Task: estimate the ML-r²SCAN+rVV10 result for NdZn(110) [Pm-3m] on CaZn2P2(0001) [P-3m1] (remark: this method failed a lab check).
Answer: work per unit area to separate the interface into two free surfaces 1.76 J m⁻²

Q: What does ML-r²SCAN+rVV10 give for CuMnAs(100) [P4/nmm] on InNbO4(110) [P2/c] (remark: this method failed a lab check)?
A: The work per unit area to separate the interface into two free surfaces is 1.29 J m⁻².

Task: estimate the ML-r²SCAN+rVV10 result for P4/mmm NbIr(101) on Pbam Ca2SnO4(010) (remark: this method failed a lab check).
Answer: work per unit area to separate the interface into two free surfaces 3.14 J m⁻²

Task: estimate the ML-r²SCAN+rVV10 result for NiAs(10-10) [P63/mmc] on SrMg2Sb2(0001) [P-3m1] (remark: this method failed a lab check).
Answer: work per unit area to separate the interface into two free surfaces 0.82 J m⁻²

Q: What does ML-r²SCAN+rVV10 give for CoPt(100) [P4/mmm] on Zn2PN3(100) [Cmc21] (remark: this method failed a lab check)?
A: The work per unit area to separate the interface into two free surfaces is 2.15 J m⁻².

Task: estimate the ML-r²SCAN+rVV10 result for I4/mmm MoSi2(001) on Pnnm PtGe2(110) (remark: this method failed a lab check).
Answer: work per unit area to separate the interface into two free surfaces 2.11 J m⁻²

Task: estimate the ML-r²SCAN+rVV10 result for RuAl(100) [Pm-3m] on B6P(10-11) [R-3m] (remark: this method failed a lab check).
Answer: work per unit area to separate the interface into two free surfaces 5.01 J m⁻²

Q: What does ML-r²SCAN+rVV10 give for I41md NbAs(001) on P42/mnm GeO2(100) (remark: this method failed a lab check)?
A: The work per unit area to separate the interface into two free surfaces is 3.64 J m⁻².

Q: What does ML-r²SCAN+rVV10 give for P21/c Pt5Se4(001) on I-42m Cu2CdSnTe4(101) (remark: this method failed a lab check)?
A: The work per unit area to separate the interface into two free surfaces is 0.79 J m⁻².

Task: estimate the ML-r²SCAN+rVV10 result for BaMoO4(001) [I41/a] on Sr3SnO(100) [Pm-3m], lattice match 2 (remark: this method failed a lab check).
Answer: work per unit area to separate the interface into two free surfaces 0.96 J m⁻²

Q: What does ML-r²SCAN+rVV10 give for Cs2HgO2(101) [I4/mmm] on Ho2O3(110) [Ia-3] (remark: this method failed a lab check)?
A: The work per unit area to separate the interface into two free surfaces is 0.77 J m⁻².

Q: What does ML-r²SCAN+rVV10 give for Pnma InSbS3(001) on Pa-3 PdAs2(100) (remark: this method failed a lab check)?
A: The work per unit area to separate the interface into two free surfaces is 0.42 J m⁻².

Q: What does ML-r²SCAN+rVV10 give for CaAg(111) [Cmcm] on AlP(110) [F-43m], lattice match 3 (remark: this method failed a lab check)?
A: The work per unit area to separate the interface into two free surfaces is 1.47 J m⁻².

Q: What does ML-r²SCAN+rVV10 give for Cu3Sn(100) [Pmmn] on Au(111) [Fm-3m] (remark: this method failed a lab check)?
A: The work per unit area to separate the interface into two free surfaces is 2.24 J m⁻².

Task: estimate the ML-r²SCAN+rVV10 result for SrO(100) [Fm-3m] on LuPd(111) [Pm-3m] (remark: this method failed a lab check).
Answer: work per unit area to separate the interface into two free surfaces 1.43 J m⁻²

Q: What does ML-r²SCAN+rVV10 give for Fm-3m Pt(111) on Pbcn FeAl3Si2(001) (remark: this method failed a lab check)?
A: The work per unit area to separate the interface into two free surfaces is 5.08 J m⁻².

Task: estimate the ML-r²SCAN+rVV10 result for BaBr2(100) [Pnma] on Ge(110) [Fd-3m] (remark: this method failed a lab check).
Answer: work per unit area to separate the interface into two free surfaces 0.51 J m⁻²

Task: estimate the ML-r²SCAN+rVV10 result for P63/mmc La(0001) on C2/c V2Se9(110) (remark: this method failed a lab check).
Answer: work per unit area to separate the interface into two free surfaces 3.11 J m⁻²

Task: estimate the ML-r²SCAN+rVV10 result for CaZn2P2(0001) [P-3m1] on CaTa4O11(10-12) [P6322] (remark: this method failed a lab check).
Answer: work per unit area to separate the interface into two free surfaces 0.91 J m⁻²

Task: estimate the ML-r²SCAN+rVV10 result for HfN(100) [Fm-3m] on TiAl(001) [P4/mmm], lattice match 4 (remark: this method failed a lab check).
Answer: work per unit area to separate the interface into two free surfaces 3.14 J m⁻²

Task: estimate the ML-r²SCAN+rVV10 result for Pt(110) [Fm-3m] on Ta2Te3(20-1) [C2/m] (remark: this method failed a lab check).
Answer: work per unit area to separate the interface into two free surfaces 1.57 J m⁻²

Q: What does ML-r²SCAN+rVV10 give for ZrSe2(0001) [P-3m1] on Cu2O(111) [Pn-3m] (remark: this method failed a lab check)?
A: The work per unit area to separate the interface into two free surfaces is 0.71 J m⁻².

Task: estimate the ML-r²SCAN+rVV10 result for TaB2(10-12) [P6/mmm] on GeSb2Te4(0001) [R-3m], lattice match 2 (remark: this method failed a lab check).
Answer: work per unit area to separate the interface into two free surfaces 1.76 J m⁻²

Q: What does ML-r²SCAN+rVV10 give for Cu3Sn(001) [Pmmn] on RbHoSe2(10-14) [R-3m] (remark: this method failed a lab check)?
A: The work per unit area to separate the interface into two free surfaces is 0.64 J m⁻².